| formula | theory | rigid work of separation [J/m²] |
|---|---|---|
| monolayer WSSe (S side down) on Mo(111) | ML-r2SCAN+rVV10 | 1.84 |